Rough figures, taken from calculations and perturbed at random

monoclinic HfO2 (P21/c), first-neighbour pair formed by a single Ta atom replacing Hf and interstitial N / approximate HSE06 (remark: Ta_Hf–N_i can rearrange into a lower defect; N_i can rearrange into a lower defect) / complex binding energy, Ta_Hf(+1) + N_i(-1) → Ta_Hf–N_i(0) 0.86 eV